Estimates, from a fitted model

# ML-estimated lattice contribution to the thermal conductivity [W m⁻¹ K⁻¹]; ML-estimated volume per atom [Å³/atom]; ML-estimated shear modulus μ [GPa]; ML-estimated bulk modulus [GPa]
Cs₂AgSb is 0.51, 41.0, 6.3, 14.2
Ba₂MnP₂ is 1.7, 28.7, 23.8, 40.5
Cu₃Si₅N₆ is 22, 11.10, 100, 170
LuNi0.9Co0.1Sb is 4.0, 20.0, 62, 106
FeSb₂S is 4.0, 20.4, 51, 74
Br4Ga8Yb is 1.5, 24.7, 16.8, 30.0
Pbam Ta4SiS4 is 4.8, 18.41, 59, 112
BaAg₄S₃ is 0.46, 22.4, 16.9, 47.6
Yb0.94Fe3.68Ru0.32Sb12.07 is 1.2, 22.3, 53, 90
GaSb0.95N0.05 is 11, 27.5, 34.0, 60
Im3̄ RuGe₀.₁₇Sb₂Te₀.₈₃ is 1.3, 23.6, 44.7, 84
Pmn21 ScCrCo2Sb2 is 4.9, 17.06, 68, 121
Ce₀.₈₆₄₅La₀.₀₄₅₅Fe₄Sb₁₁.₉₇ is 1.5, 22.3, 59, 89
As2In2Rb is 2.2, 29.6, 19.1, 32.2
SrCo₄As₂ is 3.5, 15.57, 43.7, 95
Hf₄FeP is 11, 17.99, 78, 147